compound & space group & theory & minimum plasma frequency [eV] \\
\hline
NiTaSe5 & P21/m & ML-r²SCAN+rVV10 & 0.59 \\